Approximate values: calculated results with some random noise added.

Note on the sulfur impurity replacing germanium at site 1, surrounded by 5 Ti and 1 Ge, inside the amorphous Ti0.50(Si,Ge)0.50 film contacting Si0.5Ge0.5 (wide sample 3): segregation energy E_seg from the bulk with approximate r²SCAN (VASP, unrelaxed) is about -2.93 eV.
The approximate r²SCAN (Ansatz, unrelaxed, k points: 4) n-SBH change for P substituting for Si in plane 2 (site 1, 4 Si neighbors) at the a-Ni0.50Si0.50/Si interface, sample 3 is about -0.61 eV.
Note that the approximate r²SCAN with HSE06 band edges p-type barrier height for YGa6 on SiGe(110) (remark: this method failed its lab check) is about 0.64 eV.
Using approximate r²SCAN+rVV10 with HSE06 band edges, we find that the valence band offset (BiTeCl relative to WSi2N4) for a WSi2N4/BiTeCl van der Waals heterostructure (remark: unreliable, as it has next to no gap; this method failed a lab check: barrier for holes) is -1.43 eV.
Based on approximate r2SCAN meta-GGA, the maximum saddle-point energy of jumps in which the solute moves for Si migration by the vacancy mechanism in Ir (Fm-3m, fcc, on Ir's site, paired with a vacancy of Ir) is estimated at about 0.2 eV.
The valence band offset (In0.4375Ga0.5625As relative to In0.4375Al0.5625As0.0625P0.9375) for Ga0.5625In0.4375As/In0.4375Al0.5625As0.0625P0.9375, coherently strained to (001)-oriented GaAs, according to approximate HSE06 + spin-orbit coupling, is 0.94 eV.
For YIr on SiGe(001) (remark: this method failed its lab check), the approximate r²SCAN with HSE06 band edges n-type barrier height is about 0.3 eV.
The n-SBH change for Al substituting for Si in plane 3 (site 1, 4 Si neighbors) at the a-Ti0.50Si0.50/Si interface, sample 2, according to approximate HSE06 + spin-orbit coupling, is 0.25 eV.
